| Formula | Symmetry | Functional | Remark | Predicted energy gap [eV] |
|---|---|---|---|---|
| monoclinic Sr₃Fe₅Mn₃O₁₆ | Pm | ML-hybrid DFT (HSE06) | - | 1.72 |
| monoclinic CuAu₂F₆ | C2/c | ML-hybrid DFT (HSE06) | - | 2.50 |
| monoclinic KBaYS₃ | C2/m | ML-hybrid DFT (HSE06) | - | 3.09 |
| monoclinic GaSBr₇ | Pc | ML-DD-r2SCANH with spin-orbit coupling | - | 4.12 |
| triclinic V₂NiAu₂O₈ | P-1 | ML-hybrid DFT (HSE06) | - | 1.80 |
| trigonal PbAlAsO₅ | P3₁ | ML-DD-RSH-CAM with spin-orbit coupling | - | 6.33 |
| monoclinic Y₂Lu₁₅Bi₃Se₁₀ | C2/m | ML-hybrid DFT (HSE06) | - | 0.00 |
| monoclinic K₂CdSiSe₄ | C2/m | ML-hybrid DFT (HSE06) | - | 3.04 |
| orthorhombic TmNi(TeO₄)(OH)₃ | P2₁2₁2₁ | ML-hybrid DFT (HSE06) | 4f levels left out | 4.40 |
| orthorhombic LaZnInSe₃ | Cmcm | ML-DD-r2SCANH with spin-orbit coupling | - | 2.32 |
| Rb3AsSe4 | Pnma | ML-hybrid DFT (HSE06) | - | 2.36 |
| rhombohedral Al₇Si | R3m | ML-DD-RSH-CAM with spin-orbit coupling | - | 0.88 |
| tetragonal Co₂NiSnGeTeS₈ | P4₁22 | ML-hybrid DFT (HSE06) | - | 1.06 |
| rhombohedral NaSbF₆ | R-3 | ML-hybrid DFT (HSE06) | - | 7.89 |
| hexagonal Zr₅Si₃C | P6₃/mcm | ML-hybrid DFT (HSE06) | - | 0.00 |
| rhombohedral Au₆TeO₁₂ | R-3 | ML-hybrid DFT (HSE06) | - | 1.88 |
| TlBaVO4 | P3 | ML-DD-RSH-CAM with spin-orbit coupling | - | 5.53 |
| SrPt(SO4)2 | C2/m | ML-DD-r2SCANH with spin-orbit coupling | - | 5.75 |
| triclinic RaCa₇Nb₈S₂₄(S₂)₄ | P1 | ML-G0W0 with spin-orbit coupling | - | 2.11 |
| orthorhombic Ba₇Ag₁₄Sn₉Se₂₉S | I222 | ML-hybrid DFT (HSE06) | - | 0.87 |
| BaSrMgSe3 | Pnma | ML-hybrid DFT (HSE06) | - | 2.98 |
| monoclinic Tl₃Sb₂NS₆ | C2/m | ML-hybrid DFT (HSE06) | - | 0.60 |
| triclinic ordered CsAsTe₃S₈ | P-1 | ML-DD-r2SCANH with spin-orbit coupling | - | 2.04 |
| monoclinic RbBeInCl₄ | P2₁/m | ML-hybrid DFT (HSE06) | - | 4.66 |
| tetragonal Cu₂SiS₄ | I-42m | ML-DD-r2SCANH with spin-orbit coupling | - | 0.62 |
| rhombohedral ordered Al₀.₇₅Ga₀.₂₅AgS₂ | R-3m | ML-GW (G0W0@r2SCAN) | - | 1.33 |
| trigonal Li₁₃MgScHf₆N₁₄ | P3 | ML-hybrid DFT (HSE06) | - | 3.08 |
| orthorhombic LiSb₃O₈ | Immm | ML-evGW0 | - | 3.69 |
| orthorhombic LuInS₃ | Pnma | ML-hybrid DFT (HSE06) | - | 2.77 |
| monoclinic Tl₂W₂O₇ | P2₁/c | ML-hybrid DFT (HSE06) | - | 3.02 |
| monoclinic Pb₂BiAuS₄ | Cm | ML-DD-r2SCANH with spin-orbit coupling | - | 1.09 |
| Cd2Mn(NO3)F5 | P21/c | ML-hybrid DFT (HSE06) | - | 4.15 |